Machine-learning estimates (not simulated directly):

[ML-r²SCAN with hybrid band edges] amorphous Ba0.7Ti0.3O1.3 on AlGaAs2 (remark: a learned potential made the glass; this method failed a lab check): conduction-band edge of Ba0.7Ti0.3O1.3 above that of AlGaAs2 = 1.1 eV
[ML-r²SCAN with hybrid band edges] amorphous Y0.7Al0.3O1.5 on GaN (remark: a learned potential made the glass; this method failed a lab check): conduction-band edge of Y0.7Al0.3O1.5 above that of GaN = 1.7 eV
[ML-r²SCAN with hybrid band edges] amorphous Hf0.1Si0.9O2/GaAs (remark: a learned potential made the glass; this method failed a lab check): conduction-band edge of Si0.9Hf0.1O2 above that of GaAs = 3.8 eV
[ML-r²SCAN with hybrid band edges] amorphous Hf2Sc2O7 on InAs (remark: a learned potential made the glass; this method failed a lab check): conduction-band edge of Hf2Sc2O7 above that of InAs = 3.4 eV